Surrogate-model predictions for known or invented materials.

compound	symmetry	system	functional	remark	result
Hf/AlN (0001) stack	-	-	ML-r²SCAN with HSE06 band edges	this method failed a lab check	n-type Schottky barrier 2.99 eV
SiO2 (110) [I-42d]/YF3 (101) heterostructure	-	-	ML-r²SCAN+rVV10 with HSE06 band edges	-	valence band offset of SiO2 with respect to YF3 1.59 eV
K2TlVO4	#59	neutral Va_{K}, under potassium-rich conditions	ML-DFT-r2SCAN	-	E_f 4.31 eV
ZnSe	F-43m	Ag on Zn's site, in the growth that favours it most	ML-r²SCAN with HSE06 band edges	further charges may be stable	formation energy for EF in the middle of the band gap 0.30 eV
SiTe2 (0001) on a BP (100) substrate	-	-	ML-r²SCAN+rVV10	this method failed a lab check	work per unit area to separate the interface into two free surfaces 1.05 J/m2
ZnSi3O7	Cc	-	ML-HSEsol	-	enthalpy of formation -2.72 eV per atom
Ga2O3-ZnO-Al2O3 glass (molar ratio 29.3:49.6:21.1)	-	-	ML-DFT-r2SCAN	a learned potential made the glass	static dielectric constant ε0 10.7
BaZr gate on a-Al2O3, with 4.5 O/nm² at the interface	-	-	ML-DFT-r2SCAN	a learned potential made the glass	unrelaxed W_sep 2.39 J/m2
Cd14GeTe16	#121	(211) surface	ML-r²SCAN+rVV10	-	surface energy per unit area 0.44 J/m2
TeO2-Bi2O3 glass (molar ratio 83.7:16.3)	-	-	ML-r²SCAN+rVV10	a learned potential made the glass	energy of formation ΔEf -1.17 eV per atom
non-crystalline W59Sn41	-	-	ML-DFT-r2SCAN	a learned potential made the glass	material density 13.17 g/cm³
non-crystalline Co61Si25Nb14	-	-	ML-DFT-r2SCAN	a learned potential made the glass	energy of formation ΔEf -0.19 eV per atom
Cu8SnCr7O8N8	#8	-	ML-DFT-r2SCAN	-	r2SCAN high-frequency relative permittivity 10.2
SrN6 (001)/B (10-11) heterostructure	-	-	ML-r²SCAN+rVV10 with HSE06 band edges	-	valence band offset of SrN6 with respect to B -2.65 eV
Ba8RhGa3	#186	-	ML-DFT-r2SCAN	-	predicted band gap Eg 0.00 eV
Tb3CuSiSe7	#173	O_{Cu}, in the growth regime where the defect forms most readily	ML-r²SCAN with HSE06 band edges	further charges may be stable	formation energy for EF in the middle of the band gap 1.64 eV
La2O3-Nb2O5-Ga2O3 glass (molar ratio 54:27:19)	-	-	ML-r²SCAN with HSE06's shift	a learned potential made the glass; this method failed a lab check	predicted band gap energy by the Tauc method 4.72 eV
La3Sc3Si2SnO15	#22	-	ML-r²SCANh	-	enthalpy of formation -3.44 eV per atom
SrMg3Al2	#12	(110) surface	ML-RPBE	-	RPBE ΔE_ads(*N) -0.85 eV
Ag6SbAs7Rh4	#156	-	ML-DFT-r2SCAN	-	intraband plasma frequency 3.35 eV
Ca4Nb6GeO15	#119	-	ML-DD-RSH-CAM with spin-orbit coupling	-	predicted band gap Eg 2.09 eV
BaZn2P2	Pnma	(101) surface, from the bulk band edges	ML-DFT-r2SCAN	-	VBM depth below vacuum 3.23 eV
ordered Sr0.25Ca0.75O	#123	-	ML-DFT-r2SCAN	-	B0 109 GPa
Rb2Mg3Pb4WO13	#8	-	ML-DFT-r2SCAN	-	r2SCAN high-frequency relative permittivity 4.68
Pd5Te3	#40	(010) surface	ML-r²SCAN+rVV10	-	surface energy per unit area 0.72 J/m2
ErAs/Si (111) stack	-	-	ML-DFT-r2SCAN	-	interface energy 0.85 J/m2
P2O5-Ga2O3-B2O3-GeO2 glass (molar ratio 22.8:21.1:18.7:37.4)	-	-	ML-r²SCAN+rVV10	a learned potential made the glass	energy of formation ΔEf -2.17 eV per atom
Sr5Sn3	#193	-	ML-DFT-r2SCAN	-	enthalpy of formation -0.70 eV per atom
BiCuPdSe3	P212121	Cu on Pd's site	ML-r²SCAN with HSE06 band edges	further charges may be stable	(0/-) charge transition level above the VBM 0.83 eV
CaNi8Co3(PO4)8	#1	(110) surface	ML-DFT-r2SCAN	-	VBM depth below vacuum 5.88 eV
GaPO4 (0001) covered by HfTe2 (0001)	-	-	ML-r²SCAN+rVV10 with HSE06 band edges	this method failed a lab check	n-type Schottky barrier 3.18 eV
Ta3Ni10Pd3S19	#129	-	ML-DFT-r2SCAN	-	predicted band gap Eg 0.00 eV